ML-HSE06 with spin-orbit coupling gives CsAlP2Se6 in R-3, No. 148 an estimated bandgap energy of 2.79 eV. ML-r2SCAN meta-GGA predicts that Sc2GeO4 in Pnma, No. 62 has an ε_∞ of 4.95. ML-r2SCAN meta-GGA predicts that a pair of Sc_Fe and Fe_Sc antisite defects in iron scandium oxide FeScO3 in Pnma, No. 62 (charge: 0) has a swap energy ΔE_swap for two nearby atoms of 1.17 eV. ML-r2SCAN meta-GGA gives dilute-limit Rh incorporation in body-centered cubic molybdenum a ΔH_sol (elemental solute reference) of 0.60 eV. ML-r2SCAN meta-GGA gives Pd3Mn on amorphous HfO2 (remark: a learned potential made the glass; this method failed a lab check) a gate electrode EWF of 4.68 eV. ML-r2SCAN meta-GGA gives lithia (Li2O) in Pnma, No. 62 a high-frequency dielectric constant ε_∞ (r2SCAN) of 2.91. ML-r2SCAN+rVV10 with HSE06 band edges gives monolayer PtS2 in contact with Ru(10-10) (remark: this method failed a lab check) an electron Schottky barrier of 1.60 eV. ML-r2SCAN+rVV10 gives a-Zn18.7Si9.7W6.4Sn2.6O62.5 (remark: a learned potential made the glass) an energy of formation of -2.16 eV/atom.